# Approximate values from a learned model for possibly hypothetical materials (not simulated directly)

Fm-3m NaCl(100) on Pna21 ZnGeN2(010) by ML-r2SCAN+rVV10 with HSE06 band edges -> barrier height for holes going from the film to the substrate -2.25 eV